Values estimated by a neural network for known or invented materials

- CuPd (110) in contact with β-silicon nitride-structured Si₃N₄ (101̄0): ML-r²SCAN+rVV10 with HSE06 band edges Schottky barrier Φn 3.9 eV
- Sb(0001) on CaMoO4(112) (scheelite structure): ML-r²SCAN+rVV10 with HSE06 band edges Schottky barrier Φn 0.8 eV
- Al₃Sc (111) in contact with Sr-terminated SrHfO₃ (101): ML-r²SCAN+rVV10 with HSE06 band edges Schottky barrier Φn 1.7 eV
- Sb (0001) in contact with K-terminated KMgF₃ (001): ML-r²SCAN+rVV10 with HSE06 band edges Schottky barrier Φn 5.7 eV
- CuPd (110) in contact with KCl (001): ML-r²SCAN+rVV10 with HSE06 band edges Schottky barrier Φn 2.9 eV
- CuAu (101) in contact with V₂O₅ (001): ML-r²SCAN+rVV10 with HSE06 band edges Schottky barrier Φn 0.5 eV
- Au (001) in contact with LiGaO₂ (010): ML-r²SCAN+rVV10 with HSE06 band edges Schottky barrier Φn 2.2 eV
- Cu (001) in contact with corundum-structured Ga₂O₃ (112̄0): ML-r²SCAN+rVV10 with HSE06 band edges Schottky barrier Φn 0.8 eV
- AgMg (110) in contact with rutile-structured GeO₂ (110): ML-r²SCAN+rVV10 with HSE06 band edges Schottky barrier Φn 0.4 eV
- CoAl (110) in contact with rutile-structured SiO₂ (110): ML-r²SCAN+rVV10 with HSE06 band edges Schottky barrier Φn 3.6 eV
- Zn (0001) in contact with KCl (110): ML-r²SCAN+rVV10 with HSE06 band edges Schottky barrier Φn 2.8 eV
- Pt(001) on Sr2TiO4(001) (K2NiF4 structure): ML-r²SCAN+rVV10 with HSE06 band edges Schottky barrier Φn 1.0 eV